trigonal CsRuInH6 (P312, no. 149) | ML-hybrid DFT (HSE06) | predicted band gap: 3.14 eV
Ru(0001) on Mg2SiO4(100) (olivine structure) | ML-r²SCAN+rVV10 (remark: this method failed a lab check) | work of separation: 1.07 J/m²
monoclinic Sr2In2O5 (C2/m, no. 12), substitutional F impurity at the O site | ML-hybrid DFT (HSE06) (remark: further charges may be stable) | transition level above valence band (+1/0): 3.03 eV
monoclinic ordered AgGa0.5Al0.5O2 (P2/c, no. 13) | ML-hybrid DFT (HSE06) | predicted band gap: 2.41 eV
Ni2P/Si(111) metal-semiconductor junction | ML-r²SCAN with HSE06 band edges (remark: this method failed a lab check) | electron barrier: 0.54 eV
monoclinic KSr2MgInTeO7 (C2/m, no. 12) | ML-hybrid DFT (HSE06) | electronic permittivity: 3.73
Ba18Sr6Bi12Se15S5 (Cm) | ML-DFT (r2SCAN) | formation energy: -1.82 eV/atom
monoclinic BaLuAgTeSe2 (P21/m, no. 11) | ML-r²SCAN+rVV10 | predicted band gap: 0.99 eV
cubic BaCd3Cl8 (Pm-3m, no. 221) | ML-DFT (r2SCAN) | formation energy: -1.74 eV/atom
triclinic Ca18H20Cu2Ir2N2O4S2 (P-1, no. 2), (10-1) slab, from the bulk band edges | ML-r²SCAN+rVV10 | ionization potential: 2.85 eV
AlGaAs2–a-Tm0.9Y0.1O1.5 interface | ML-r²SCAN with hybrid band edges (remark: a learned potential made the glass; this method failed a lab check; 4f levels left out) | electron barrier: 1.13 eV
monoclinic SnPtS3 (P21/c, no. 14) | ML-r²SCAN+rVV10 (remark: without LO-TO splitting) | highest zone-center phonon: 391 cm-1
monoclinic Ac2Zr3O8(ZrO3) (P21/c, no. 14) | ML-r²SCAN+rVV10 | predicted band gap: 4.37 eV
film of Ag(111) on TaC(001) (rock salt type) | ML-r²SCAN+rVV10 (remark: this method failed a lab check) | work of separation: 1.69 J/m²
junction between KxAg1−xSbO3 (x = 0.5) and SrZrO3 grown on SrTiO3(001) | an ML model of a dielectric-dependent hybrid + SOC (remark: this method failed a lab check) | electron barrier from the first layer into the second: 3.94 eV
rhombohedral ErFeSi4NiAu2 (R3m, no. 160) | ML-DFT (r2SCAN) | plasma frequency: 3.32 eV
Ti5Sn3/β-Ga2O3(010) metal-semiconductor junction | ML-DFT (r2SCAN) | interface energy: -1.51 J/m²
Ba2NbCu2O5 (P2) | ML-DFT (r2SCAN) | predicted band gap: 0.00 eV
triclinic La7Nb3O18 (P1, no. 1) | ML-DFT (r2SCAN) | electron effective mass: 8.1 m_e
triclinic TlZnBO3 (P-1, no. 2), (1-12) slab, from the bulk band edges | ML-hybrid DFT (HSE06) | ionization potential: 6.39 eV
trigonal LaMgCr2Zn2 (P-3m1, no. 164) | ML-DFT (r2SCAN) | shear modulus: 36.3 GPa
Ba3P2S8 (P-3m1), S migration by the vacancy mechanism, charge: -2, path: the easiest | ML-r²SCAN+rVV10 on a learned potential's paths | migration barrier: 0.72 eV
amorphous Zn61Zr32Sc7 oxide | ML-r²SCAN with HSE06's shift (remark: a learned potential made the glass; this method failed a lab check) | predicted Tauc gap: 3.99 eV
junction between InxGa1−xAs (x = 0.0625) and GaAs1−xPx (x = 0.25) grown on In0.125Ga0.875As(001) | ML-HSE06 + SOC (remark: this method failed a lab check) | electron barrier from the first layer into the second: 0.21 eV